{"formula": "Y2Ti6NbHCN7", "sg": "P1", "case": "(11-1) surface", "xc": "ML-PBEsol", "specific surface energy [J m-2]": 1.51}
{"formula": "YInGaSn", "sg": "Pmmm", "xc": "ML-r2SCAN", "remark": "without LO-TO splitting", "ω_max(Γ) [1/cm]": 182}
{"formula": "InGaAs (In content 31.25%)/Hg0.0625Zn0.9375Se0.875Te0.125 heterojunction, coherently strained to (001)-oriented InP", "xc": "ML-HSE06 with spin–orbit coupling", "remark": "this method failed a lab check", "valence-band edge of In0.3125Ga0.6875As above that of Hg0.0625Zn0.9375Se0.875Te0.125 [eV]": 0.59}
{"formula": "Ac3Au3Sb4", "sg": "I-43d", "xc": "ML-r2SCAN", "estimated VBM–CBM gap [eV]": 0.75}